Machine-learning estimates for real and hypothetical materials (not calculations):

Task: estimate the ML-r²SCAN+rVV10 with HSE06 band edges result for the hafnium(0001)/gallium(II) sulfide monolayer junction (remark: this method failed a lab check).
Answer: electron barrier 1.67 eV

Q: What does ML-r²SCAN+rVV10 with HSE06 band edges give for the niobium nitride (100)/WSi2N4 monolayer junction (remark: this method failed a lab check)?
A: The electron barrier is 0.07 eV.

Task: estimate the ML-r²SCAN+rVV10 with HSE06 band edges result for monolayer phosphorene on TiSe2 (remark: this method failed a lab check).
Answer: electron barrier 1.27 eV

Task: estimate the ML-r²SCAN+rVV10 with HSE06 band edges result for monolayer GeSe on PdBi2 (remark: this method failed a lab check).
Answer: electron barrier 0.73 eV

Q: What does ML-r²SCAN+rVV10 with HSE06 band edges give for monolayer GeS on Au(100) (remark: this method failed a lab check)?
A: The electron barrier is 1.09 eV.

Q: What does ML-r²SCAN+rVV10 with HSE06 band edges give for the titanium diselenide/tungsten disulfide monolayer junction (remark: this method failed a lab check)?
A: The electron barrier is 1.60 eV.

Q: What does ML-r²SCAN+rVV10 with HSE06 band edges give for monolayer WS2 on CoSi2(110) (remark: this method failed a lab check)?
A: The electron barrier is 0.79 eV.

Q: What does ML-r²SCAN+rVV10 with HSE06 band edges give for the rhodium ditelluride/bismuth selenide monolayer junction (remark: this method failed a lab check)?
A: The electron barrier is -0.38 eV.

Q: What does ML-r²SCAN+rVV10 with HSE06 band edges give for the titanium carbide (100)/molybdenum disulfide monolayer junction (remark: this method failed a lab check)?
A: The electron barrier is 0.49 eV.

Task: estimate the ML-r²SCAN+rVV10 with HSE06 band edges result for the titanium(0001)/bismuth selenide monolayer junction (remark: this method failed a lab check).
Answer: electron barrier -0.41 eV

Q: What does ML-r²SCAN+rVV10 with HSE06 band edges give for the CuZn(110)/tin monosulfide monolayer junction (remark: this method failed a lab check)?
A: The electron barrier is 0.97 eV.

Q: What does ML-r²SCAN+rVV10 with HSE06 band edges give for the PtTe/tin selenide monolayer junction (remark: this method failed a lab check)?
A: The electron barrier is 1.23 eV.

Q: What does ML-r²SCAN+rVV10 with HSE06 band edges give for the ruthenium dioxide (110)/WSi2N4 monolayer junction (remark: this method failed a lab check)?
A: The electron barrier is 2.06 eV.

Q: What does ML-r²SCAN+rVV10 with HSE06 band edges give for the nickel monoaluminide (110)/bismuth oxychloride monolayer junction (remark: this method failed a lab check)?
A: The electron barrier is -0.01 eV.

Q: What does ML-r²SCAN+rVV10 with HSE06 band edges give for the titanium(11-20)/h-BN monolayer junction (remark: this method failed a lab check)?
A: The electron barrier is 1.56 eV.

Task: estimate the ML-r²SCAN+rVV10 with HSE06 band edges result for monolayer InSe on Ag(111) (remark: this method failed a lab check).
Answer: electron barrier 0.14 eV

Task: estimate the ML-r²SCAN+rVV10 with HSE06 band edges result for monolayer PtSe2 on CuZn(110) (remark: this method failed a lab check).
Answer: electron barrier 0.89 eV

Task: estimate the ML-r²SCAN+rVV10 with HSE06 band edges result for the antimony(01-12)/WSSe monolayer (S side down) junction (remark: this method failed a lab check).
Answer: electron barrier 0.38 eV

Q: What does ML-r²SCAN+rVV10 with HSE06 band edges give for monolayer PdSe2 on Ag(100) (remark: this method failed a lab check)?
A: The electron barrier is 0.68 eV.

Q: What does ML-r²SCAN+rVV10 with HSE06 band edges give for the cobalt(10-10)/gallium telluride monolayer junction (remark: this method failed a lab check)?
A: The electron barrier is 0.61 eV.

Q: What does ML-r²SCAN+rVV10 with HSE06 band edges give for the nickel(111)/WSSe monolayer (Se side down) junction (remark: this method failed a lab check)?
A: The electron barrier is 0.95 eV.

Task: estimate the ML-r²SCAN+rVV10 with HSE06 band edges result for the lead(100)/indium monoselenide monolayer junction (remark: this method failed a lab check).
Answer: electron barrier 0.14 eV

Task: estimate the ML-r²SCAN+rVV10 with HSE06 band edges result for the tantalum nitride (110)/tin monosulfide monolayer junction (remark: this method failed a lab check).
Answer: electron barrier 1.06 eV

Q: What does ML-r²SCAN+rVV10 with HSE06 band edges give for the ruthenium aluminide (110)/tin monoxide monolayer junction (remark: this method failed a lab check)?
A: The electron barrier is 1.87 eV.

Q: What does ML-r²SCAN+rVV10 with HSE06 band edges give for the zirconium silicon selenide/titanium trisulfide monolayer junction (remark: this method failed a lab check)?
A: The electron barrier is 0.35 eV.

Task: estimate the ML-r²SCAN+rVV10 with HSE06 band edges result for the iridium ditelluride/MoSi2N4 monolayer junction (remark: this method failed a lab check).
Answer: electron barrier 1.37 eV

Q: What does ML-r²SCAN+rVV10 with HSE06 band edges give for the iridium(100)/gallium telluride monolayer junction (remark: this method failed a lab check)?
A: The electron barrier is 0.92 eV.

Task: estimate the ML-r²SCAN+rVV10 with HSE06 band edges result for the hafnium ditelluride/tungsten disulfide monolayer junction (remark: this method failed a lab check).
Answer: electron barrier 1.06 eV

Q: What does ML-r²SCAN+rVV10 with HSE06 band edges give for the iridium(111)/gallium selenide monolayer junction (remark: this method failed a lab check)?
A: The electron barrier is 1.01 eV.

Task: estimate the ML-r²SCAN+rVV10 with HSE06 band edges result for the rhodium(100)/tin monoxide monolayer junction (remark: this method failed a lab check).
Answer: electron barrier 2.08 eV

Task: estimate the ML-r²SCAN+rVV10 with HSE06 band edges result for the molybdenum disilicide (110)/tungsten diselenide monolayer junction (remark: this method failed a lab check).
Answer: electron barrier 0.58 eV

Q: What does ML-r²SCAN+rVV10 with HSE06 band edges give for the ruthenium dioxide (110)/h-BN monolayer junction (remark: this method failed a lab check)?
A: The electron barrier is 3.91 eV.